Neural-network predictions for materials that may not exist

Task: estimate the ML-r²SCAN result for rhombohedral lithium strontium gallium sulfide (Li<sub>3</sub>SrGaS<sub>3</sub>) in R3m.
Answer: elastic shear modulus 29.0 GPa

Task: estimate the ML-r²SCAN+rVV10 result for trigonal ordered K<sub>0.75</sub>Li<sub>1.25</sub>BaO<sub>2</sub> in P-3m1.
Answer: predicted energy band gap 3.13 eV

Task: estimate the ML-r²SCAN result for tetragonal Pd-Al-Sn compound Pd<sub>2</sub>AlSn in P4/mmm.
Answer: predicted energy band gap 0.00 eV

Task: estimate the ML-r²SCAN with hybrid band edges result for the interface between a-Sm<sub>0.6</sub>Al<sub>0.4</sub>O<sub>1.5</sub> and 4H-SiC (remark: a learned potential made the glass; this method failed a lab check; 4f levels left out).
Answer: conduction band offset E<sub>c</sub>(insulator) − E<sub>c</sub>(semiconductor) 0.49 eV

Task: estimate the ML-r²SCAN+rVV10 result for Cs2RbYBr6 in P21/c.
Answer: electron effective mass m* 3.8 m_e

Q: What does ML-r²SCAN+rVV10 give for Li4Y4Te3Se2O3 in C2?
A: The hole effective mass is 0.62 m_e.

Task: estimate the ML model of the study of adsorption in HSE06+D4 (starting from r²SCAN's structures) result for the (101) surface plane of tetragonal zinc tin arsenide (ZnSnAs<sub>2</sub>) in I-42d.
Answer: HSE06-D4 E<sub>ad</sub> of H -0.14 eV

Task: estimate the ML-r²SCAN+rVV10 result for the TaSi<sub>2</sub>(0001)–Y(0001) interface (remark: this method failed a lab check).
Answer: work of separation 3.35 J m⁻²

Task: estimate the ML-GGA-PBEsol result for orthorhombic Ba-Rh-Hf compound Ba<sub>2</sub>Rh<sub>2</sub>Hf in Immm.
Answer: intrinsic resistivity at 300 K 52 μΩ·cm

Task: estimate the ML-r²SCAN+rVV10 with HSE06 band edges result for the BaO-terminated BaTiO<sub>3</sub>(001)–NiAl(110) interface.
Answer: barrier height Φ<sub>Bn</sub> 0.48 eV

Q: What does ML-r²SCAN+rVV10 give for amorphous Si34Ta66 (remark: a learned potential made the glass)?
A: The Young's modulus is 202 GPa.

Task: estimate the ML-r²SCAN with HSE06 band edges result for PtSn4 on 3C-SiC(110) (remark: this method failed a lab check).
Answer: barrier height Φ<sub>Bn</sub> 0.65 eV